Estimated by a model fitted to DFT

We ran estimated HSE06 on a complex of beryllium substituting for hafnium and tin on the hafnium site in polar orthorhombic HfO2 (Pca21) (remark: shallow levels aren't counted) and found that its 0/-2 ionization level above the VBM is 1.45 eV. We ran ML-estimated HSE06 on Ag on Zr's site next to C on O's site in HfZrO4 (Pc) (an ordered alloy) and found that its binding energy (positive if they attract) (Ag_Zr(-3) + C_O(-2) → Ag_Zr–C_O(-5)) is -0.89 eV. We ran ML-estimated HSE06 hybrid DFT on interstitial Ni neighboring substitutional vanadium on the Si site in 4H-carborundum and found that its pair binding energy (energy cost of separating the pair) for Fermi energy at the valence band edge is -0.03 eV. We ran estimated HSE06 on Sc on Al's site next to interstitial Cl in θ-Al2O3 and found that its binding energy for E_F pinned at the conduction band's bottom is 0.67 eV.